Estimates for ideal, clean interfaces

{"formula": "film of hexagonal Ti(0001) on rhombohedral SnSb₂Te₄(0001)", "xc": "ML-estimated r2SCAN+rVV10", "remark": "this method failed a lab check: work of separation", "W_sep [J m-2]": 2.01}
{"formula": "film of fcc Pt(100) on rhombohedral TlBiS₂(011̄2)", "xc": "ML-estimated r2SCAN+rVV10", "remark": "this method failed a lab check: work of separation", "W_sep [J m-2]": 2.26}